Neural-network predictions for real and hypothetical materials:

- Ba(110)/CoO-terminated PtCoO2(01−11) interface: ML-r2SCAN+rVV10 (remark: this method failed a lab check) ideal work of separation 2.92 J m⁻²